compound; functional; remark; energy of formation [eV per atom]
glassy Se50Si38Te12; ML-r2SCAN+rVV10; a learned potential made the glass; -0.3